A fitted model's guesses for materials that may not exist (not calculations)

[ML-r2SCAN] PdCuAuIn [Pmmm]: B0 = 145 GPa
[ML-r2SCAN] Mg4TlGa7Te16 [P-4]: G = 16 GPa
[ML-r2SCAN] Mg (elemental magnesium) [P6_3/mmc], isolated Al solute atom: impurity solution energy relative to its pure element = 0.0 eV
[ML-r2SCAN] ZnCO3 (zinc(II) carbonate) [Pnma]: electron effective mass = 0.7 m_e
[ML-HSE06] CsCa2B2H11 [P-1]: ε∞ = 2.8
[ML-r2SCAN] TiNi contact to H-terminated diamond (111): specific interface energy γi = 0.9 J m-2
[ML-G0W0 with spin-orbit coupling] NiZn4O5 [Cmc2_1]: estimated bandgap = 1.9 eV
[ML-r2SCAN+rVV10] Ga4Sb3As [P-43m]: αV/3 at 300 K = 7 ppm/K
[ML-r2SCAN] LaB6 contact to AlGaSb2 (110): specific interface energy γi = 1.2 J m-2
[ML-r2SCAN+rVV10 with HSE06 band edges] Cu (111)/ML MoS2 junction (remark: this method failed a lab check): n-type SBH = 0.5 eV
[ML-HSE06] Na4VO4 [P-1]: ε∞ = 2.8
[an ML model of a dielectric-dependent hybrid with spin–orbit coupling] β-Al0.75In0.5Ga0.75O3/β-(Al0.75Ga0.25)2O3, pseudomorphic on β-Ga2O3(010) (remark: this method failed a lab check): CBO (β-Al1.5Ga0.5O3 − β-Al0.75In0.5Ga0.75O3) = 1.5 eV
[ML-r2SCAN] Fe2Ga3O6N [P-1]: estimated bandgap = 1.3 eV
[ML-r2SCAN+rVV10] Pnma SrTa2O6(100) on F-43m AlP(110) (remark: this method failed a lab check): work of separation W_sep = 1.4 J m-2
[ML-HSE06] Zr9(PO4)8 [P-1]: estimated bandgap = 2.3 eV
[ML-r2SCAN] P2VN5 [Pma2]: formation energy from the elements = -0.6 eV/atom
[ML-r2SCAN] RhO2 contact to ZnS (110): specific interface energy γi = -0.2 J m-2
[ML-r2SCAN] Na4Ta2Mn9CuAg [P1]: bare plasma frequency ωpl = 1.6 eV
[ML-r2SCAN] CHB [P4/nmm] (remark: without LO-TO splitting): highest-frequency Γ mode without LO–TO splitting = 2997 1/cm
[an ML model of the study of a defect (r2SCAN, against HSE06's band edges)] LiBiOS [Pca2_1], H interstitial (H_i) (remark: further charges may be stable): defect formation energy for a midgap Fermi level, minimized over the allowed atomic chemical potentials = 0.5 eV
[ML-HSE06 with spin–orbit coupling] Al0.25Ga0.75As0.625Sb0.375/CdSeTe (Te content 75%), pseudomorphic on MgS0.3125Te0.6875(001) (remark: this method failed a lab check): VBO (Al0.25Ga0.75As0.625Sb0.375 − CdSe0.25Te0.75) = 0.5 eV
[an ML model of a learned potential] amorphous lanthanum silicon titanium oxide (La0.61Si0.29Ti0.1O1.695): dens. = 5.1 g/cm^3
[ML-r2SCAN] amorphous Co7Al2B (remark: a learned potential made the glass): dens. = 7.3 g/cm^3
[ML-r2SCAN+rVV10] Hf2In [I4/mcm], (211) surface: surface formation energy = 1.7 J m-2
[an ML model of a dielectric-dependent hybrid with spin–orbit coupling] SrHf0.75Ti0.25O3/BaSn0.25Ge0.75O3, pseudomorphic on K0.5Ag0.5SbO3(001) (remark: this method failed a lab check): CBO (BaSn0.25Ge0.75O3 − SrHf0.75Ti0.25O3) = -2.9 eV
[ML-r2SCAN+rVV10] Fm-3m Cu(110) on P-3m1 NiTe2(0001) (remark: this method failed a lab check): work of separation W_sep = 1.8 J m-2
[ML-HSE06 with spin–orbit coupling] CdTe/Hg0.375Cd0.625S0.3125Te0.6875 on CdTe(001) (remark: this method failed a lab check): VBO (CdTe − Hg0.375Cd0.625S0.3125Te0.6875) = -0.1 eV
[ML-r2SCAN with HSE06 band edges] Zn2Sn2AsP3 [C2], Zn vacancy, in the growth that favours it most (remark: further charges may be stable): defect formation energy with EF halfway between the VBM and CBM = 1.8 eV
[ML-HSE06] GaP (gallium monophosphide) [P6_3mc], antisite P on the Ga sublattice (P_Ga) (remark: further charges may be stable): donor level (0/+1) above Ev = 1.1 eV
[ML-r2SCAN+rVV10] LaNi4Bi12 [Im-3]: bare plasma frequency ωpl = 3.5 eV
[ML-r2SCAN+rVV10 with HSE06 band edges] cubic AlP (110) on top of orthorhombic Ag2SO4 (011): VBO (AlP − Ag2SO4) = 1.8 eV
[ML-r2SCAN+rVV10 with HSE06 band edges] P63/mmc C(0001) on Pnnm FeSe2(010) (remark: this method failed a lab check): n-type SBH = 1.0 eV